# A fitted model's guesses for materials that may not exist (not simulated directly)

ML-r2SCAN run on Y6P2NC3 (space group R3m, rhombohedral) finished: spectral reflectance R(λ) at 633 nm = 35 %
ML-r2SCAN run on HfZr6Zn5 (space group Immm) finished: spectral reflectance R(λ) at 633 nm = 56 %
ML-r2SCAN run on AlBiGa (space group P-6m2, hexagonal) finished: spectral reflectance R(λ) at 633 nm = 77 %
ML-r2SCAN run on Li2Au8Ge (space group Immm, orthorhombic) finished: spectral reflectance R(λ) at 633 nm = 73 %
ML-r2SCAN run on ScIr2B3 (space group Cmcm, orthorhombic) finished: spectral reflectance R(λ) at 633 nm = 48 %
ML-r2SCAN run on Ra4HfZr2TaO12 (space group P4/mmm, tetragonal) finished: spectral reflectance R(λ) at 633 nm = 7 %
ML-r2SCAN run on UGe2Se2S (space group Pnma, orthorhombic) finished: spectral reflectance R(λ) at 633 nm = 39 %
ML-r2SCAN run on Ba2Rh5B4 (space group Fmmm, orthorhombic) finished: spectral reflectance R(λ) at 633 nm = 49 %